monoclinic Mn3 O8 in C2/m by ML-r2SCAN+U and HSE06 -> electronic permittivity 6.19
rhombohedral P1 Sc1 Te2 in R3m by ML-HSE06 -> electronic permittivity 15.1
cubic Ba1 In1 K1 O6 W1 in F-43m by ML-r2SCAN -> electronic permittivity 4.38
tetragonal Ge2 O6 Ru1 in P42/mnm by ML-HSE06, on the structure from r2SCAN -> electronic permittivity 5.10